Properties predicted by machine learning

At the ML-r²SCAN+D4 level, a (112) slab of BeSiP2 [P-4m2, no. 115] shows an IP of 5.7 eV.
At the ML-DFT-r2SCAN level, Ga2Pd5Cu [I4/mmm, no. 139] shows a predicted band gap of 0.0 eV.